InSe (2L)
functional: ML-r2SCAN+rVV10
remark: this method failed a lab check
work of separation: 0.240 J m⁻²

CaLaMnWO6 (P1)
functional: ML-r2SCAN+U, with HSE06's ε∞
static dielectric constant ε0: 24.5

Ag2MgZn3Ga2S8 (P1)
functional: ML-DFT-HSE06
enthalpy of formation: -0.88 eV atom⁻¹

Ge7Sb13Se7S73 glass
functional: an ML model of a learned potential
mass density: 2.95 g cm⁻³